Calculated results with some random noise added

## HfO2 [Pca21], C on O's site next to La on Hf's site
approximate HSE06 results
E_b (E_F at the CBM, isolated defects minus complex): -0.89 eV